Estimates from a network trained on simulations (not first-principles results)

ML-r2SCAN+rVV10 with HSE06 band edges predicts that Ca₃SiO(110) (Pnma) with an Ag₂ZnSnS₄(103) (I4̄2m) overlayer, lattice match 2 has a valence band lineup (Ag₂ZnSnS₄ measured from Ca₃SiO) of -1.19 eV.
ML-r2SCAN+rVV10 predicts that NaHg₂AlTe₄ (I4̄2m) has an εs of 15.7.
ML-HSE predicts that FrKAl₁₄N₁₂O₄ (Pnma) has a predicted energy gap of 4.30 eV.
ML-HSE predicts that CaZnIn2PbO6 (P4/nmm) has an electronic dielectric constant of 4.55.